Estimates, from a fitted model

Table. ML-estimated bulk modulus [GPa].
Al0.59Pt3.41 [Pm-3m] is 260
YMo4 is 180
BIr2 is 330
Zn3CoP8O16 is 47
Er2Mo3H2W2O17 is 110
NF4As4O6Cl is 21
Ti2C (dititanium carbide) is 160
Ti15EuDy6Ga12 is 90